Rough figures, taken from calculations and perturbed at random

baddeleyite-type HfO2, 1NN complex of one Sr atom in place of a host Hf atom with C substituting for O; approximate HSE06 (remark: the host may rearrange around C_O–Sr_Hf(+1)); energy of the +1/-1 transition above the valence band top: 3.98 eV